Rough figures, taken from calculations and perturbed at random.

According to approximate r2SCAN meta-GGA, the dopant energy difference (Si<sub>0.75</sub>Ge<sub>0.25</sub> interior minus Si interior) for arsenic substituted for germanium or silicon at the interface of Si<sub>0.75</sub>Ge<sub>0.25</sub> grown on Si(110) (1.19×10¹⁴ per cm²) (remark: the alloy is an ordered stand-in) equals about 0.00 eV.
The approximate HSE06 hybrid DFT result for the partition energy ΔE<sub>part</sub> (in Ge relative to in Si) of the Na interstitial at the interface between Ge and the Si(001) substrate (1.69×10¹⁴ per cm²) is about -0.19 eV.
The partition energy ΔE<sub>part</sub> (in Ge relative to in Si) obtained with approximate r2SCAN meta-GGA for the F interstitial at the interface between Ge and the Si(111) substrate (1.95×10¹⁴ per cm²) (remark: another sort of site lies lower) is about 0.19 eV.
Property: dopant energy difference (GaAs interior minus Ge interior); system: the GaAs/Ge(110) heterojunction with Cu incorporated interstitially at the interface (1.46×10¹⁴ per cm²) (remark: another sort of site lies lower); approximate r2SCAN meta-GGA value: about 0.21 eV.
Q: What is the approximate HSE06 hybrid DFT impurity energy difference (AlAs bulk minus GaAs bulk) for interfacial B occupying Al or Ga lattice sites in the AlAs/GaAs(001) heterostructure (1.56×10¹⁴ per cm²)? A: 0.12 eV.
Q: What is the approximate HSE06 hybrid DFT impurity energy difference (In<sub>0.5</sub>Al<sub>0.5</sub>As bulk minus InP bulk) for Ga in place of Al or In at the interface of In0.5Al0.5As on InP(001) (1.43×10¹⁴ per cm²)? A: about -0.02 eV.
Approximate HSE06 hybrid DFT impurity energy difference (In<sub>0.5</sub>Ga<sub>0.5</sub>As bulk minus InP bulk) for interstitial H at the In<sub>0.5</sub>Ga<sub>0.5</sub>As/InP(001) interface (1.43×10¹⁴ per cm²): -0.11 eV.
The value we adopt for the approximate r2SCAN meta-GGA impurity energy difference (Al<sub>0.25</sub>Ga<sub>0.75</sub>As bulk minus GaAs bulk) of interfacial Cd occupying Al or Ga lattice sites in the Al<sub>0.25</sub>Ga<sub>0.75</sub>As/GaAs(001) heterostructure (1.56×10¹⁴ per cm²) is about 0.02 eV.
What does approximate r2SCAN meta-GGA give for the impurity energy difference (In<sub>0.5</sub>Ga<sub>0.5</sub>P bulk minus GaAs bulk) of interfacial B occupying Ga or In lattice sites in the In<sub>0.5</sub>Ga<sub>0.5</sub>P/GaAs(001) heterostructure (1.56×10¹⁴ per cm²)? about -0.1 eV.
The impurity energy difference (Al<sub>0.25</sub>Ga<sub>0.75</sub>As bulk minus GaAs bulk) for interfacial Sc occupying Al or Ga lattice sites in the Al<sub>0.25</sub>Ga<sub>0.75</sub>As/GaAs(001) heterostructure (1.56×10¹⁴ per cm²), according to approximate HSE06 hybrid DFT, is about 0.0 eV.
In this work, the impurity energy difference (AlAs bulk minus GaAs bulk) for interfacial Mg occupying Al or Ga lattice sites in the AlAs/GaAs(001) heterostructure (1.56×10¹⁴ per cm²) at the approximate HSE06 hybrid DFT level is 0.1 eV.
Using approximate HSE06 hybrid DFT, we find that the impurity energy difference (Al<sub>0.25</sub>Ga<sub>0.75</sub>As bulk minus GaAs bulk) for interfacial Ge occupying Al or Ga lattice sites in the Al<sub>0.25</sub>Ga<sub>0.75</sub>As/GaAs(001) heterostructure (1.56×10¹⁴ per cm²) is 0.09 eV.
If you need the impurity energy difference (In<sub>0.5</sub>Al<sub>0.5</sub>As bulk minus InP bulk) for interfacial Sn occupying Al or In lattice sites in the In<sub>0.5</sub>Al<sub>0.5</sub>As/InP(001) heterostructure (1.43×10¹⁴ per cm²), approximate r2SCAN meta-GGA gives about -0.24 eV.
The table lists the approximate r2SCAN meta-GGA energy of transfer from bulk Si<sub>0.75</sub>Ge<sub>0.25</sub> to bulk silicon for the Si/Si<sub>0.75</sub>Ge<sub>0.25</sub>(001) heterojunction with Cu incorporated interstitially at the interface (1.66×10¹⁴ per cm²) (remark: the alloy is an ordered stand-in) as about 0.06 eV.
As for the Se-on-As substitutional defect at the interface of AlAs on (001)-oriented GaAs (1.56×10¹⁴ per cm²), the impurity energy difference (AlAs bulk minus GaAs bulk) with approximate r2SCAN meta-GGA comes out at -0.01 eV.
With the approximate HSE06 hybrid DFT functional, the dopant energy difference (Si<sub>0.75</sub>Ge<sub>0.25</sub> interior minus Si interior) for lead substituted for germanium or silicon at the interface of Si<sub>0.75</sub>Ge<sub>0.25</sub> grown on Si(110) (1.19×10¹⁴ per cm²) (remark: the alloy is an ordered stand-in) works out to 0.04 eV.
The predicted impurity energy difference (In<sub>0.5</sub>Al<sub>0.5</sub>As bulk minus InP bulk) for interfacial Zn occupying Al or In lattice sites in the In<sub>0.5</sub>Al<sub>0.5</sub>As/InP(001) heterostructure (1.43×10¹⁴ per cm²), using approximate HSE06 hybrid DFT, is -0.1 eV.
The table lists the approximate HSE06 hybrid DFT partition energy ΔE<sub>part</sub> (in Ge relative to in Si) for bismuth substituted for germanium or silicon at the interface of Ge grown on Si(110) (1.59×10¹⁴ per cm²) as -0.1 eV.
